ML-DFT-r2SCAN gives Ca3YTi2BiO10 (space group P-1) an estimated band-gap deformation potential dE_g/d ln V of 0.32 eV. ML-r2SCAN+rVV10 gives SrTa3O6 (space group Immm) a Young's modulus (Y) of 295 GPa.